Estimates, from a fitted model

For each compound: ML-estimated bandgap [eV]; ML-estimated volume modulus [GPa]; ML-estimated formation enthalpy [eV atom⁻¹]; ML-estimated Young's modulus E [GPa]
CaTe6, 0.36 23 -0.45 31
Cs2SnCl2.6Br3.4, 3.52 11 -1.6 14
Pb2Ti3.5Mn0.5O9F2, 2.69 110 -2.8 130
monoclinic HgS2 (C2/c, #15), 1.98 37 -0.16 44
K2Cd3Si2S8, 3.26 29 -1.0 38
La2MnTe5O14, 3.09 50 -1.9 68
CaCdSnSe4, 1.92 34 -1.0 40
P1.92N0.08SeSI2, 2.05 13 -0.16 18